Machine-learning estimates, not calculations

| Formula | Theory | Remark | Work of separation [J m-2] |
|---|---|---|---|
| HoTl(100)/ZrMo₂(110) | surrogate r2SCAN+rVV10 | - | 3.5 |
| ZrSi₂(021)/Ca₂PI(101̄4) | surrogate r2SCAN+rVV10 | this method failed a lab check: work of separation | 0.8 |
| Im-3m Cs(110) on Pm-3n Nb3Ge(110) | surrogate r2SCAN+rVV10 | - | 1 |
| Hf₃Si₂(110)/hexagonal La(0001) | surrogate r2SCAN+rVV10 | - | 3.1 |
| Pm-3m LaZn(111) on P6/mmm YCu5(11-21) | surrogate r2SCAN+rVV10 | - | 2.5 |
| LaZn₅(112̄1)/MgV₂O₆(001) | surrogate r2SCAN+rVV10 | this method failed a lab check: work of separation | 1.3 |
| Bi₂O₂S(110)/K₂MgH₄(001) | surrogate r2SCAN+rVV10 | - | 0.5 |
| V₂AlC(101̄0)/ScSi(010) | surrogate r2SCAN+rVV10 | - | 1.7 |
| I4/m Nb4N5(100) on Pmn21 Te2SO7(010) | surrogate r2SCAN+rVV10 | this method failed a lab check: work of separation | 1.1 |
| TiB(210)/Pd₃S(001) | surrogate r2SCAN+rVV10 | - | 3.5 |
| P-3m1 Er2O2Se(0001) on P63/mmc WS2(0001) | surrogate r2SCAN+rVV10 | - | 0.4 |
| Pm-3m HfIr3(111) on P41212 SiO2(101) | surrogate r2SCAN+rVV10 | this method failed a lab check: work of separation | 2.8 |